Properties predicted by machine learning (not calculations)

[ML-GW (G₀W₀@HSE06)] SrBr2 (strontium bromide) (P-3m1): predicted bandgap energy = 7.5 eV
[ML-HSE06] Sr2LaSnSe5 (C2/m): predicted bandgap energy = 0.1 eV
[ML-HSE06] Li3BP2O8 (C2/c): predicted bandgap energy = 8.2 eV
[ML-HSE06] GeNb5WSeS6 (Pm): predicted bandgap energy = 0.0 eV
[an ML model of an optimally tuned hybrid with spin-orbit coupling] Ge3W4S11 (P-3): predicted bandgap energy = 1.3 eV
[ML-DD-r2SCANH with spin-orbit coupling] RbKVSeS2 (C2/m): predicted bandgap energy = 2.6 eV
[ML-HSE06] Rb2Y6Ge2Te15Mo9 (R-3c): predicted bandgap energy = 0.8 eV
[ML-HSE06] RbNb3O8 (Pc): predicted bandgap energy = 4.2 eV
[ML-HSE06] GaGeSe3 (C2/m): predicted bandgap energy = 1.4 eV
[ML-HSE06+D3] CuScSe2 (Pbam): predicted bandgap energy = 1.6 eV
[ML-HSE06] Y17Bi6InO36 (P1): predicted bandgap energy = 3.7 eV
[ML-HSE06] TlAg2GeN3O12 (P-1): predicted bandgap energy = 2.8 eV
[ML-HSE06] C8H24Br2N4 (P21/c): predicted bandgap energy = 6.3 eV
[ML-HSE06] Na4In3GaSi8Ni9Ir3 (P4/nmm): predicted bandgap energy = 0.0 eV
[ML-HSE06] KPF6 (Fm-3m): predicted bandgap energy = 9.6 eV
[ML-HSE06] Sr2Ag2O3 (Cc): predicted bandgap energy = 2.8 eV
[ML-GW (G₀W₀@r2SCAN)] LuSbS3 (Pnma): predicted bandgap energy = 2.4 eV
[ML-HSE06] Y2Sc2Ge2O (I4/mmm): predicted bandgap energy = 0.0 eV
[ML-HSE06] As5PS4 (Immm): predicted bandgap energy = 0.0 eV
[ML-G0W0 with spin-orbit coupling] CaBa2P2 (P-3m1): predicted bandgap energy = 1.4 eV
[ML-HSE06 with spin-orbit coupling] SrSn3Te4 (Pm-3m): predicted bandgap energy = 0.1 eV
[ML-HSE06] TaTlSe (R-3m): predicted bandgap energy = 0.0 eV
[ML-HSE06] Sr2TaVO6 (P-1): predicted bandgap energy = 2.4 eV
[ML-HSE06] Gd3Zn11 (Immm): predicted bandgap energy = 0.0 eV
[ML-HSE06] SrPF (C2/m): predicted bandgap energy = 0.2 eV
[ML-HSE06] Na2SnN2 (P-3m1): predicted bandgap energy = 2.0 eV
[ML-PBE0] Zr15BiO32 (P1): predicted bandgap energy = 2.7 eV
[ML-HSE06] AgCrScSe4 (Imma): predicted bandgap energy = 0.0 eV
[ML-HSE06] CuCa16Br31 (R3m): predicted bandgap energy = 4.1 eV
[ML-HSE06] NaScNiN2 (P63mc): predicted bandgap energy = 1.7 eV
[ML-HSE06] P13H15NO4 (P-1): predicted bandgap energy = 3.3 eV
[ML-HSE06] Na3Ni2SbRh3O12 (P2/m): predicted bandgap energy = 0.4 eV